Predictions of a model fitted to DFT for materials that may not exist (not first-principles results):

We ran ML-DFT (r2SCAN) on the (010) facet of WIn<sub>3</sub>N in Imma, No. 74 and found that its surface energy is 0.51 J/m2.